Machine-learning estimates, not calculations

Formula & Symmetry & Case & Theory & Result \\
\hline
rhombohedral LaAlO3 & R-3c & Cu on Al's site next to interstitial vanadium (V, which isn't a vacancy) & ML-estimated HSE06 & pairing energy for (Cu$_{\mathrm{Al}}$–vanadium$_{\mathrm{i}}$)′′ from Cu$_{\mathrm{Al}}$′′ + vanadium$_{\mathrm{i}}^{×}$ (> 0 is attractive) 0.7 eV \\
wurtzite BeO & - & Ba_Be-Zr_Be pair & surrogate HSE06 & energy gain upon Ba_Be(+1) + Zr_Be(+2) → Ba_Be–Zr_Be(+3) -0.63 eV \\
GaN & - & +1 state of the F interstitial, wurtzite & surrogate r2SCAN & migration barrier 1.82 eV \\
TiO2 & - & Ru atom at an interstitial site, q = 0, anatase & estimated HSE06 & energy barrier for diffusion (excluding formation) 1.43 eV \\